Surrogate-model predictions (not calculations)

[ML-r²SCAN+rVV10] Ni(SH)Br in #64: conduction-band effective mass = 1.69 m_0
[an ML model of the study of adsorption in HSE06 (starting from r²SCAN's structures)] La5YIr3 in #8, (001) face: E_ads of H2O (HSE06) = -0.69 eV
[ML-r2SCAN] lanthanum rhodium oxide in #62 (remark: without LO-TO splitting): maximum zone-center phonon frequency (no LO-TO splitting) = 601 cm^-1
[ML-HSE06 on a learned potential's paths] chalcopyrite CuBS2, copper diffusion via vacancies, ion charge: 1, path: the easiest: diffusion energy barrier = 0.78 eV
[ML-r2SCAN] amorphous ZrO2 covered by crystalline VCd, with 4.5 O/nm² at the interface (remark: a learned potential made the glass; this method failed a lab check): effective work function = 3.95 eV
[ML-r²SCAN+rVV10] Ir(111)/single-layer PdSe2 junction: rigid work of separation = 2.70 J/m^2
[ML-r²SCAN+rVV10] HgWTaSe4 in P21/m: estimated energy band gap = 0.00 eV
[ML-r²SCAN+U] Zn11Np6O26 in #2: formation energy = -2.41 eV/atom
[ML-r2SCAN] amorphous SiO2/HfO2 with an oxide layer of 50% Al and 50% P (remark: a learned potential made the glass; this method failed a lab check; the HfO2 is largely crystalline): Vt shift = -0.103 V
[ML-r2SCAN] Ba35MgO36 in #156, (01-14) face: γ_surf = 0.49 J/m^2
[ML-r²SCAN+rVV10] amorphous ZnO-Al2O3-WO3-MgO (molar ratio 74.4:11.1:7.8:6.7) (remark: a learned potential made the glass): formation energy = -2.09 eV/atom
[ML-r2SCAN] MoRhSe in #107: ωp = 4.15 eV